{"formula": "Hf5Ge3 on Ge(111)", "xc": "ML-r²SCAN with HSE06 band edges", "remark": "this method failed a lab check", "electron barrier height [eV]": 0.55}
{"formula": "Ni(001) bonded to NaF(110) (rock salt structure)", "xc": "ML-r²SCAN+rVV10 with HSE06 band edges", "electron barrier height [eV]": 3.16}
{"formula": "Fd-3m PrPt2(100) on top of Fm-3m HoAs(100)", "xc": "ML-r²SCAN+rVV10", "remark": "this method failed a lab check", "ideal work of separation [J m-2]": 1.83}
{"formula": "Pd5Se", "sg": "P-3m1", "xc": "ML-r²SCAN", "bulk modulus B0 [GPa]": 152}
{"formula": "InHfPSe6", "sg": "P-3", "xc": "ML-r²SCAN+rVV10", "average lattice thermal conductivity κL at 300 K without isotope scattering (Boltzmann transport equation, r2SCAN) [W/(m K)]": 1.37}
{"formula": "Ba9ZrSb7Rh", "sg": "I23", "xc": "ML-r²SCAN", "average lattice thermal conductivity κL at 300 K without isotope scattering (Boltzmann transport equation, r2SCAN) [W/(m K)]": 0.66}
{"formula": "Cs2TeSe4", "sg": "Cm", "case": "300 K", "xc": "ML-r²SCAN+rVV10", "lattice thermal conductivity κ_pure of isotopically pure material [W/(m K)]": 0.63}
{"formula": "Re(0001) contact to monolayer ZrNCl", "xc": "ML-r²SCAN+rVV10 with HSE06 band edges", "remark": "this method failed a lab check", "electron barrier height [eV]": 0.08}